Machine-learning estimates, not calculations

Al(110) grown on IrGe$_{4}$(10$\bar{1}$1) was studied in ML-estimated r²SCAN+rVV10, where its W$_{sep}$ equals 1.7 J/m2.
Within ML-estimated r²SCAN+rVV10, the interface between Pt(001) and Si-terminated A15-type V$_{3}$Si(111) (remark: this method has passed no lab check, and failed one on pairs that react) is found to have a W$_{sep}$ of 5.34 J/m2.
Within ML-estimated r²SCAN+rVV10, La$_{10}$Si$_{8}$O$_{3}$(10$\bar{1}$0) grown on AlTaO$_{4}$(001) (remark: this method failed a lab check: work of separation) is found to have a W$_{sep}$ of 1.38 J/m2.
TaON(111) grown on Ba$_{2}$In$_{2}$O$_{5}$(100) was studied in ML-estimated r²SCAN+rVV10, where its W$_{sep}$ equals 1.79 J/m2.
ZrPtGe(100) grown on LaRu$_{2}$(100) was studied in ML-estimated r²SCAN+rVV10, where its W$_{sep}$ equals 3.74 J/m2.
Within ML-estimated r²SCAN+rVV10, VB(010) grown on Ni$_{2}$In$_{3}$(01$\bar{1}$1) is found to have a W$_{sep}$ of 3.75 J/m2.
Within ML-estimated r²SCAN+rVV10, P3121 AlPO4(0001) on R-3c TeO3(0001) is found to have a W$_{sep}$ of 2.96 J/m2.
CrB$_{4}$(100) grown on Na(110) was studied in ML-estimated r²SCAN+rVV10, where its W$_{sep}$ equals 2.02 J/m2.
Within ML-estimated r²SCAN+rVV10, P-6m2 MoP(10-10) on Fm-3m LaTe(100) is found to have a W$_{sep}$ of 2.5 J/m2.
the interface between V(110) and CrB-type VB(101) was studied in ML-estimated r²SCAN+rVV10 (remark: this method has passed no lab check, and failed one on pairs that react), where its W$_{sep}$ equals 5.33 J/m2.
Ni$_{3}$P(110) grown on B$_{6}$As(10$\bar{1}$1) was studied in ML-estimated r²SCAN+rVV10 (remark: this method failed a lab check: work of separation), where its W$_{sep}$ equals 1.99 J/m2.
Within ML-estimated r²SCAN+rVV10, Mo$_{2}$N(001) grown on Lu(0001) is found to have a W$_{sep}$ of 3.55 J/m2.